Surrogate-model predictions

We ran ML-r²SCAN+rVV10 on the interface between Li(110) and LaScO$_3$(100) (remark: this method failed a lab check: a work of adhesion's change between two substrates) and found that its work of separation is 1.19 J/m².

When the interface between CuZn(110) and HfSiO$_4$(100) is calculated with ML-r²SCAN+rVV10 (remark: this method failed a lab check: a work of adhesion's change between two substrates), the work of separation is 0.82 J/m².

When GaSe(0001) (P6$_3$/mmc) covered by TaRu(101) (P4/mmm) is calculated with ML-r²SCAN+rVV10 (remark: this method failed a lab check: work of separation), the work of separation is 0.9 J/m².

When Ba$_2$ZnN$_2$(001) (I4/mmm) covered by CrB(010) (Cmcm) is calculated with ML-r²SCAN+rVV10 (remark: this method failed a lab check: work of separation), the work of separation is 2.4 J/m².

We ran ML-r²SCAN+rVV10 on YSi$_2$(11$\bar{2}$0) (P6/mmm) covered by Bi(01$\bar{1}$5) (R$\bar{3}$m) and found that its work of separation is 0.68 J/m².

When Pt(100) (Fm$\bar{3}$m) covered by PdAs$_2$(100) (Pa$\bar{3}$) is calculated with ML-r²SCAN+rVV10, the work of separation is 3.22 J/m².

When the interface between Ag(001) and baddeleyite-type ZrO$_2$(111) is calculated with ML-r²SCAN+rVV10 (remark: this method failed a lab check: a work of adhesion's change between two substrates), the work of separation is 0.69 J/m².

We ran ML-r²SCAN+rVV10 on KPrO$_2$(0001) (R$\bar{3}$m) covered by MoSi$_2$(001) (I4/mmm) (remark: this method failed a lab check: work of separation) and found that its work of separation is 0.39 J/m².